ML-r2SCAN+rVV10 with HSE06 band edges gives monolayer MoSSe (S side down) on Pb(111) (remark: this method failed a lab check) an electron injection barrier of 0.24 eV.
ML-r2SCAN+rVV10 with HSE06 band edges predicts that TaC(100)/1L-Bi2Se3 (remark: this method failed a lab check) has an electron injection barrier of -0.89 eV.
ML-r2SCAN+rVV10 with HSE06 band edges gives Al(110)/1L-SnO (remark: this method failed a lab check) an electron injection barrier of 1.63 eV.
ML-r2SCAN+rVV10 with HSE06 band edges gives monolayer MoS2 on Cu(111) (remark: this method failed a lab check) an electron injection barrier of 0.50 eV.
ML-r2SCAN+rVV10 with HSE06 band edges gives CoSi2(111)/1L-PdSe2 (remark: this method failed a lab check) an electron injection barrier of 1.02 eV.
ML-r2SCAN+rVV10 with HSE06 band edges gives Nb2CS2/1L-GeS (remark: this method failed a lab check) an electron injection barrier of 2.15 eV.
ML-r2SCAN+rVV10 with HSE06 band edges predicts that monolayer MoSi2N4 on Cu(100) (remark: this method failed a lab check) has an electron injection barrier of 0.13 eV.
ML-r2SCAN+rVV10 with HSE06 band edges gives In(101)/1L-α-In2Se3 (octahedral In down) (remark: this method failed a lab check) an electron injection barrier of -0.55 eV.
ML-r2SCAN+rVV10 with HSE06 band edges predicts that HfN(100)/1L-PtS2 (remark: this method failed a lab check) has an electron injection barrier of 1.04 eV.
ML-r2SCAN+rVV10 with HSE06 band edges predicts that monolayer WS2 on Ag(111) (remark: this method failed a lab check) has an electron injection barrier of 0.42 eV.
ML-r2SCAN+rVV10 with HSE06 band edges predicts that Ir(100)/1L-Bi2Te3 (remark: this method failed a lab check) has an electron injection barrier of -0.50 eV.
ML-r2SCAN+rVV10 with HSE06 band edges gives monolayer HfS2 on As(0001) (remark: this method failed a lab check) an electron injection barrier of 0.24 eV.
ML-r2SCAN+rVV10 with HSE06 band edges gives NbN(100)/1L-HfS2 (remark: this method failed a lab check) an electron injection barrier of 0.25 eV.
ML-r2SCAN+rVV10 with HSE06 band edges predicts that monolayer MoSSe (S side down) on Ca2N (remark: this method failed a lab check) has an electron injection barrier of 0.42 eV.
ML-r2SCAN+rVV10 with HSE06 band edges gives Mo(111)/1L-ZrS2 (remark: this method failed a lab check) an electron injection barrier of 0.53 eV.
ML-r2SCAN+rVV10 with HSE06 band edges gives Cu3Au(111)/1L-WSi2N4 (remark: this method failed a lab check) an electron injection barrier of 1.38 eV.
ML-r2SCAN+rVV10 with HSE06 band edges gives Nb(110)/1L-h-BN (remark: this method failed a lab check) an electron injection barrier of 1.95 eV.
ML-r2SCAN+rVV10 with HSE06 band edges predicts that TiN(100)/1L-GaSe (remark: this method failed a lab check) has an electron injection barrier of 0.26 eV.
ML-r2SCAN+rVV10 with HSE06 band edges predicts that HfN(100)/1L-MoSSe (S side down) (remark: this method failed a lab check) has an electron injection barrier of 0.36 eV.
ML-r2SCAN+rVV10 with HSE06 band edges gives NiAl(110)/1L-α-In2Se3 (octahedral In down) (remark: this method failed a lab check) an electron injection barrier of -0.15 eV.
ML-r2SCAN+rVV10 with HSE06 band edges gives ZrSiSe/1L-HfS2 (remark: this method failed a lab check) an electron injection barrier of 0.29 eV.
ML-r2SCAN+rVV10 with HSE06 band edges predicts that In(001)/1L-SnS (remark: this method failed a lab check) has an electron injection barrier of 0.81 eV.
ML-r2SCAN+rVV10 with HSE06 band edges predicts that monolayer BiOCl on TiTe2 (remark: this method failed a lab check) has an electron injection barrier of 0.31 eV.
ML-r2SCAN+rVV10 with HSE06 band edges gives Zn(10-10)/1L-SnO (remark: this method failed a lab check) an electron injection barrier of 1.80 eV.
ML-r2SCAN+rVV10 with HSE06 band edges gives ZrN(100)/1L-PtSe2 (remark: this method failed a lab check) an electron injection barrier of 0.67 eV.
ML-r2SCAN+rVV10 with HSE06 band edges gives AuIn2(111)/1L-Bi2Se3 (remark: this method failed a lab check) an electron injection barrier of -0.85 eV.
ML-r2SCAN+rVV10 with HSE06 band edges predicts that monolayer phosphorene on Re(0001) (remark: this method failed a lab check) has an electron injection barrier of 0.54 eV.
ML-r2SCAN+rVV10 with HSE06 band edges predicts that monolayer Bi2Se3 on Bi(01-12) (remark: this method failed a lab check) has an electron injection barrier of -0.75 eV.
ML-r2SCAN+rVV10 with HSE06 band edges gives Co(10-10)/1L-GaSe (remark: this method failed a lab check) an electron injection barrier of 0.76 eV.
ML-r2SCAN+rVV10 with HSE06 band edges predicts that W(110)/1L-WSe2 (remark: this method failed a lab check) has an electron injection barrier of 0.77 eV.
ML-r2SCAN+rVV10 with HSE06 band edges gives monolayer Bi2Se3 on Rh(111) (remark: this method failed a lab check) an electron injection barrier of -0.66 eV.
ML-r2SCAN+rVV10 with HSE06 band edges gives monolayer arsenene on Co(0001) (remark: this method failed a lab check) an electron injection barrier of 0.74 eV.